Estimates for ideal, clean interfaces

We ran ML-predicted r2SCAN+rVV10 on Fm-3m Na2Se(110) on Fm-3m K2Se(110) and found that its W_sep is 0.38 J/m^2. We ran ML-predicted r2SCAN+rVV10 on YCu5(10-10) [P6/mmm] covered by Cu3Al(021) [Pmmn] and found that its W_sep is 3.04 J/m^2. We ran ML-predicted r2SCAN+rVV10 on P63/mmc La(0001) on Fm-3m Co2MnGa(110) and found that its W_sep is 2.99 J/m^2. When Im-3m Mo(100) on Fm-3m CoSi2(110) is calculated with ML-predicted r2SCAN+rVV10, the W_sep is 4.48 J/m^2. We ran ML-predicted r2SCAN+rVV10 on Fm-3m TaC(100) on P4/mmm K2PdCl4(001) (remark: this method failed a lab check: work of separation) and found that its W_sep is 0.3 J/m^2. We ran ML-predicted r2SCAN+rVV10 on W(111) [Im-3m] covered by TaO2(100) [P4_2/mnm] and found that its W_sep is 2.3 J/m^2. When CuAl2-structured Ni2B(101) with a Hf(0001) overlayer is calculated with ML-predicted r2SCAN+rVV10 (remark: this method has passed no lab check, and failed one on pairs that react), the W_sep is 4.9 J/m^2. We ran ML-predicted r2SCAN+rVV10 on I4/mcm Hf2Ge(211) on Fd-3m C(110) (remark: this method failed a lab check: work of separation) and found that its W_sep is 4.46 J/m^2.